Properties predicted by machine learning for known or invented materials

compound  space group  case  functional  formation energy E_f [eV]
Ta3Ru8In5  I4/mmm  neutral Ta vacancy defect (VTa), Ta-rich  ML-r2SCAN  3.93
ZrNiGa  P-62m  neutral Zr vacancy, Zr-rich  ML-r2SCAN  3.79
ZnMnGe  P4/nmm  neutral Ge vacancy defect (VGe), Ge-rich  ML-r2SCAN  1.42
Na2HPO4·H2O  P-1  neutral H vacancy defect (VH), H-rich  ML-r2SCAN  2.92
In17Re3Sn10Pd6  Fm-3m  neutral Re vacancy defect (VRe), Re-rich  ML-r2SCAN  0.26
CuTiO3  Cm  neutral O vacancy defect (VO), O-rich  ML-r²SCAN+U  2.64
LiFeIr3Al  P3m1  neutral Li vacancy defect (VLi), Li-rich  ML-r2SCAN  2.09
C10H18N2O3  P2_1  neutral O vacancy defect (VO), O-rich  ML-r2SCAN  3.03